Estimated by a model fitted to DFT

F-43m ScPdSb(100) on F-43m CdSe(110) | ML-estimated r2SCAN+rVV10 | work per unit area to separate the interface into two free surfaces 0.9 J/m^2
LaCd(100)/GaAs(110) interface | ML-estimated r2SCAN+rVV10 (remark: this method failed a lab check: work of separation) | work per unit area to separate the interface into two free surfaces 2.07 J/m^2
LaSe(100)/V₃Ge(100) interface | ML-estimated r2SCAN+rVV10 | work per unit area to separate the interface into two free surfaces 1.79 J/m^2
IrGe(011)/K₂PtS₂(001) interface | ML-estimated r2SCAN+rVV10 (remark: this method failed a lab check: work of separation) | work per unit area to separate the interface into two free surfaces 0.54 J/m^2
CuSe₂(010)/monoclinic MoO₂(010) interface | ML-estimated r2SCAN+rVV10 | work per unit area to separate the interface into two free surfaces 0.34 J/m^2
Hf₂Ge(101)/NbRu(110) interface | ML-estimated r2SCAN+rVV10 | work per unit area to separate the interface into two free surfaces 4.49 J/m^2
P4/nmm HfSiS(001) on Pm-3n Nb3Te(100) | ML-estimated r2SCAN+rVV10 | work per unit area to separate the interface into two free surfaces 1.58 J/m^2
Fm-3m Pb(100) on Pm-3m VTc(111) | ML-estimated r2SCAN+rVV10 | work per unit area to separate the interface into two free surfaces 2.68 J/m^2
Pt₃Te₄(0001)/Rb₂S(111) interface | ML-estimated r2SCAN+rVV10 (remark: this method failed a lab check: work of separation) | work per unit area to separate the interface into two free surfaces 0.27 J/m^2
Ag(001)/OsB₂(110) interface | ML-estimated r2SCAN+rVV10 (remark: this method has passed no lab check, and failed one on pairs that react) | reversible work per unit area to separate the interface into two free surfaces 2.46 J/m^2
CoGa₃(100)/LaTe(100) interface | ML-estimated r2SCAN+rVV10 | work per unit area to separate the interface into two free surfaces 1.72 J/m^2
P4/mbm V3B2(110) on Fd-3m NdMg2(111) | ML-estimated r2SCAN+rVV10 | work per unit area to separate the interface into two free surfaces 3.37 J/m^2
Sr(111) on B-ended MgB2(10−14) (aluminium diboride structure) | ML-estimated r2SCAN+rVV10 (remark: this method has passed no lab check, and failed one on pairs that react) | reversible work per unit area to separate the interface into two free surfaces 1.75 J/m^2
Al(111)/B-terminated MgB₂(0001) interface | ML-estimated r2SCAN+rVV10 (remark: this method has passed no lab check, and failed one on pairs that react) | reversible work per unit area to separate the interface into two free surfaces 3.74 J/m^2
PrPt₂(110)/SrHg(110) interface | ML-estimated r2SCAN+rVV10 | work per unit area to separate the interface into two free surfaces 2.12 J/m^2
P63/mmc Tm(0001) on Pm-3m CsAu(110) | ML-estimated r2SCAN+rVV10 (remark: this method failed a lab check: work of separation) | work per unit area to separate the interface into two free surfaces 1.35 J/m^2
F-43m GaP(100) on P-31m PbSb2O6(10-12) | ML-estimated r2SCAN+rVV10 | work per unit area to separate the interface into two free surfaces 1.96 J/m^2
Ag(110)/PtS(112) interface | ML-estimated r2SCAN+rVV10 (remark: this method failed a lab check: work of separation) | work per unit area to separate the interface into two free surfaces 1.62 J/m^2
Ti₂GaC(0001)/HfTe₅(021) interface | ML-estimated r2SCAN+rVV10 | work per unit area to separate the interface into two free surfaces 2.66 J/m^2
Tc(10-10)/BeF₂(10-11) interface | ML-estimated r2SCAN+rVV10 (remark: this method failed a lab check: work of separation) | work per unit area to separate the interface into two free surfaces 0.79 J/m^2
CdSiAs₂(101)/ZnCl₂(010) interface | ML-estimated r2SCAN+rVV10 | work per unit area to separate the interface into two free surfaces 0.5 J/m^2
Zr₃O(10-11)/ZrAl₃(001) interface | ML-estimated r2SCAN+rVV10 | work per unit area to separate the interface into two free surfaces 3.18 J/m^2
ScGe(001)/RbF(100) interface | ML-estimated r2SCAN+rVV10 (remark: this method failed a lab check: work of separation) | work per unit area to separate the interface into two free surfaces 0.71 J/m^2
Ir₂Si(001)/FeSn(20-21) interface | ML-estimated r2SCAN+rVV10 | work per unit area to separate the interface into two free surfaces 2.7 J/m^2